Surrogate-model predictions

crystal; functional; remark; interfacial work of separation [J m-2]
face-centered cubic Ag(111) with a hexagonal BaAg5(11-21) overlayer; ML-estimated r2SCAN+rVV10; -; 1.78
Pm-3m ScRh3(100) on Pnma SrNbO3(101); ML-estimated r2SCAN+rVV10; -; 3.44
Cmcm SrSn(010) on C2/c LiTa3O8(110); ML-estimated r2SCAN+rVV10; this method failed a lab check: work of separation; 0.97
1:2 ordered perovskite Ba3MgNb2O9(01-11) with a NaCl-type TbAs(100) overlayer; ML-estimated r2SCAN+rVV10; this method failed a lab check: work of separation; 1.9
tetragonal ZnSnP2(110) with an orthorhombic PtO2(100) overlayer; ML-estimated r2SCAN+rVV10; -; 2.71
tetragonal BaHfN2(001) with a monoclinic Gd3BiO3(100) overlayer; ML-estimated r2SCAN+rVV10; -; 0.97
P63/mcm Zr5Ge3(10-10) on Immm Sr2PdO3(001); ML-estimated r2SCAN+rVV10; this method failed a lab check: work of separation; 2.35
orthorhombic Ca3SiO(100) with a B2 SmRh(110) overlayer; ML-estimated r2SCAN+rVV10; this method failed a lab check: work of separation; 1.31